# Approximate values from a learned model for possibly hypothetical materials

Q: What does ML-r²SCAN give for paired Na-on-Sc and Sc-on-Na antisites in NaScO2 (space group R-3m, no. 166) (charge: 0)?
A: The energy cost of swapping two nearby atoms is 1.76 eV.

Q: What does ML-r²SCAN give for a pair of N_S and S_N antisite defects in sodalite-type Mg4P6N12S (charge: 0)?
A: The energy cost of swapping two nearby atoms is 4.86 eV.